| crystal | space group | method | lattice contribution to the static dielectric constant |
|---|---|---|---|
| GaMn2O6 | C2/m | ML-r2SCAN+U and HSE06 | 11 |
| KW3Cl9 | P-31m | ML-r2SCAN+U and PBEsol+U | 1.8 |